# Predictions of a model fitted to DFT for materials that may not exist

ML-DFT (r2SCAN) run on PbCu3V2O8S2 (Ibam), at 300 K finished: kL (no isotope scattering) = 1.54 W m⁻¹ K⁻¹
ML-DFT (r2SCAN) run on Pr₂SeS₂ (#62), temperature: 300 finished: isotopically pure average lattice thermal conductivity at 300 K (r2SCAN, BTE) = 2.53 W m⁻¹ K⁻¹
ML-r²SCAN+rVV10 run on Ce3Nb2I10 (C2/m), temperature: 300 finished: isotopically pure average lattice thermal conductivity at 300 K (r2SCAN, BTE) = 0.84 W m⁻¹ K⁻¹
ML-DFT (r2SCAN) run on YTaCo₂Sb₂ (yttrium tantalum cobalt antimonide) (#31), temperature: 300 finished: isotopically pure average lattice thermal conductivity at 300 K (r2SCAN, BTE) = 9.3 W m⁻¹ K⁻¹